ML-r²SCAN+rVV10 predicts that the (101̄0) ZrNb₄Te₈ surface (#194) has a surface energy per unit area of 0.84 J m⁻².